Machine-learning estimates, not calculations

SiGe, ordered as zinc blende (the real alloy is random), complex of Zn substituting for Ge and a missing Si atom by ML-estimated HSE06 -> pair binding energy (Zn_Ge(-2) + v_Si(+1) → Zn_Ge–v_Si(-1)) 1.32 eV
WSe2 [P63/mmc], Br migration by the interstitial mechanism, bulk 2H, charge +1 by surrogate r2SCAN -> rate-limiting migration barrier 0.98 eV